Predictions of a model fitted to DFT for possibly hypothetical materials:

La2InCu3P4 (P-4m2) | ML-r2SCAN meta-GGA | lowest-energy plasmon 15 eV
Ca3Ga3Al2 (Cmcm) | ML-r2SCAN meta-GGA | lowest-energy plasmon 13 eV
MgAg2Ga (Cmcm) | ML-r2SCAN meta-GGA | lowest-energy plasmon 10 eV
BaCa3Cu (Pm-3m) | ML-r2SCAN meta-GGA | lowest-energy plasmon 6 eV
Y2Cu8Ag (P4/mmm) | ML-r2SCAN meta-GGA | lowest-energy plasmon 12 eV
Gd3Pd4Si4 (Immm) | ML-r2SCAN+rVV10 | lowest-energy plasmon 16 eV
Sc5Pd4In (C2/m) | ML-r2SCAN meta-GGA | lowest-energy plasmon 12 eV
Ni2TaPd9 (P4/mmm) | ML-r2SCAN meta-GGA | lowest-energy plasmon 9 eV